XeIF₇(001) [I4/m] on SiC₂N₄(110) [Pn3̄m]
functional: ML-r²SCAN+rVV10
interface dipole: 0.75 eV

YI₃(0001) [R3̄] on SnSb₂Te₄(0001) [R3̄m]
functional: ML-r²SCAN+rVV10
interface dipole: -0.11 eV

BN(100) [F4̄3m] on Ba₃In₂O₆(001) [I4/mmm]
functional: ML-r²SCAN+rVV10
interface dipole: 2.55 eV

Pm-3m KNiF3(110) on P63mc ZnO(0001)A
functional: ML-r²SCAN+rVV10
interface dipole: 0.75 eV

MgO(100) [Fm3̄m] on Ca₃AsN(100) [Pnma]
functional: ML-r²SCAN+rVV10
interface dipole: 0.05 eV

CsAu(100) [Pm3̄m] on GaSb(100) [F4̄3m]
functional: ML-r²SCAN+rVV10
interface dipole: -0.55 eV

CuGaS₂(101) [I4̄2d] on ZrO₂(110) [P2₁/c]
functional: ML-r²SCAN+rVV10
interface dipole: 1.60 eV

Y₂Ge₂O₇(001) [P4₃2₁2] on GeTe(100) [Fm3̄m]
functional: ML-r²SCAN+rVV10
interface dipole: -0.82 eV

YI₃(0001) [R3̄] on Ba₂Bi₂O₅(100) [P2₁/c]
functional: ML-r²SCAN+rVV10
interface dipole: 0.04 eV

Ca₂AsI(101̄1) [R3̄m] on GaN(101̄0) [P6₃mc]
functional: ML-r²SCAN+rVV10
interface dipole: -0.76 eV

ZnTe(110) [F4̄3m] on CaTa₄O₁₁(101̄2) [P6₃22]
functional: ML-r²SCAN+rVV10
interface dipole: 0.33 eV

CuAu(001) [P4/mmm] on Ga₂O₃(100) [C2/m]
functional: ML-r²SCAN+rVV10
interface dipole: 0.32 eV

Pmmm KAuO2(001) on P3221 SiO2(01-11), fit 2
functional: ML-r²SCAN+rVV10
interface dipole: -2.17 eV

FePt(100) [P4/mmm] on La₂SiO₅(100) [P2₁/c]
functional: ML-r²SCAN+rVV10
interface dipole: 2.28 eV

R3m MoS2(0001) on Pm-3m BaSnO3(100)
functional: ML-r²SCAN+rVV10
interface dipole: -0.34 eV

HfO₂(001) [P4₂/nmc] on Cu₂S(100) [P4₃2₁2]
functional: ML-r²SCAN+rVV10
interface dipole: -0.18 eV

Cu₂HgSiSe₄(110) [Pmn2₁] on Ga₂O₃(100) [C2/m]
functional: ML-r²SCAN+rVV10
interface dipole: 0.08 eV

PbTiO₃(100) [P4mm] on BeO(101̄0) [P6₃mc]
functional: ML-r²SCAN+rVV10
interface dipole: -0.75 eV

MoC(101̄1) [P6̄m2] on CaPtO₃(011) [Cmcm]
functional: ML-r²SCAN+rVV10
interface dipole: -1.58 eV

Rb₂O(110) [Fm3̄m] on FeSe₂(001) [Pnnm]
functional: ML-r²SCAN+rVV10
interface dipole: -3.14 eV

R-3m LiRhO2(0001) on Fm-3m LiBr(100)
functional: ML-r²SCAN+rVV10
interface dipole: -1.57 eV

VTc(111) [Pm3̄m] on YNbO₄(221̄) [C2/c]
functional: ML-r²SCAN+rVV10
interface dipole: 0.09 eV

FeSi(110) [P2₁3] on Ga₂AsP(001) [P4̄m2] [zincblende (100)]
functional: ML-r²SCAN+rVV10
interface dipole: 0.67 eV

K₂SiF₆(111) [Fm3̄m] on KSmS₂(101̄4) [R3̄m], fit 2
functional: ML-r²SCAN+rVV10
interface dipole: -1.00 eV

Al(110) [Fm3̄m] on AlNbO₄(001) [C2/m], fit 2
functional: ML-r²SCAN+rVV10
interface dipole: 0.58 eV

Ti₅Si₄(001) [P4₁2₁2] on InGaP₂(100) [P4̄m2] [zincblende (110)]
functional: ML-r²SCAN+rVV10
interface dipole: -1.02 eV

Pbam PbZrO3(001) on Fm-3m BaF2(111)
functional: ML-r²SCAN+rVV10
interface dipole: 0.56 eV

SrBi₂Ta₂O₉(100) [Cmc2₁] on CaMnO₃(010) [Pnma]
functional: ML-r²SCAN+rVV10
interface dipole: 0.47 eV

TaC(100) [Fm3̄m] on MnSe(100) [Fm3̄m]
functional: ML-r²SCAN+rVV10
interface dipole: -0.44 eV

RbLuS₂(101̄4) [R3̄m] on CaAgP(0001) [P6₃/mmc], fit 2
functional: ML-r²SCAN+rVV10
interface dipole: -0.24 eV

ZrO₂(210) [Pca2₁] on ZnS(110) [F4̄3m]
functional: ML-r²SCAN+rVV10
interface dipole: -1.22 eV

NaCl(110) [Fm3̄m] on HfSe₂(0001) [P3̄m1]
functional: ML-r²SCAN+rVV10
interface dipole: 0.08 eV